Compound, Symmetry, Case, Method, Remark, Result
"aluminum antimonide–In0.0625Al0.9375As0.3125Sb0.6875 heterointerface, coherently strained to (110)-oriented Hg0.5Mg0.5Se", -, -, ML-HSE06 + SOC, this method failed a lab check, conduction band step from AlSb to In0.0625Al0.9375As0.3125Sb0.6875 -0.01 eV
strontium titanium trioxide, "P4mm, #99", "point defect Vac_Sr (q = 0), μ_Sr at the Sr-rich limit", ML-r²SCAN, -, ΔEf 9.36 eV
AsTe2, "P21/c, #14", -, ML-r2SCAN+D4, -, shear elastic modulus 10.0 GPa
gittinsite (CaZrSi2O7), -, "point defect Li_Ca, under the most favorable growth conditions for the defect", ML-r2SCAN with HSE06 band edges, further charges may be stable, formation energy with the Fermi level at midgap 0.02 eV
Ti9MnMo3Ru3, "I4/mmm, #139", -, ML-r²SCAN, -, free-carrier plasma frequency 3.84 eV
LuNiSn, "P-62m, #189", -, ML-r²SCAN, -, predicted Eg 0.00 eV
(110) WTc2Si surface, "P4/mmm, #123", -, ML-PBEsol, -, electron work function 4.81 eV
LiGd2O2, "I4/mmm, #139", -, ML-r2SCAN+rVV10, -, formation energy from the elements -2.47 eV atom⁻¹